Al1 S6 Ti3 in C2/m by ML-hybrid DFT (HSE06) -> predicted band gap 0.26 eV
Li2 Se2 Sr1 in Pnma by ML-hybrid DFT (HSE06) -> predicted band gap 3.45 eV
Pa5 Se3 in P6_3/mcm by ML-hybrid DFT (HSE06) -> predicted band gap 0.00 eV
Cs1 Nd1 Se1 Te1 in R3m by an ML model of an optimally tuned hybrid (remark: 4f levels left out) -> predicted band gap 2.50 eV
Ba6 Ca7 H26 in C2/m by ML-hybrid DFT (HSE06) -> predicted band gap 3.32 eV
Ac2 Ba1 O4 in I-42d by ML-GW (G0W0@r2SCAN) -> predicted band gap 5.32 eV
Am3 Cs1 Dy1 Fr3 Se16 in P4/nbm by ML-hybrid DFT (HSE06) (remark: 4f levels left out) -> predicted band gap 0.70 eV
ZnFe2(NbO4)2(OH)2 in P21/c by ML-hybrid DFT (HSE06) -> predicted band gap 3.74 eV
Cs1 K1 S4 W1 in P2_1/m by ML-hybrid DFT (HSE06) -> predicted band gap 2.90 eV
Ba2LaBiTe5 in Cm by ML-hybrid DFT (HSE06) -> predicted band gap 1.66 eV
Ca1 O1 S1 Zn1 in P6_3mc by ML-GW (G0W0@r2SCAN) -> predicted band gap 4.70 eV
Li2Mo3Ru2N6 in Cmcm by ML-hybrid DFT (HSE06) -> predicted band gap 0.00 eV
Bi1 O4 U1 in R-3m by ML-hybrid DFT (HSE06) -> predicted band gap 2.85 eV
VSF in P1 by ML-hybrid DFT (HSE06) -> predicted band gap 1.50 eV
RbLaPdO3 in P-1 by ML-hybrid DFT (HSE06) -> predicted band gap 2.40 eV
F5 Hf6 O7 in C2 by ML-hybrid DFT (HSE06) -> predicted band gap 0.86 eV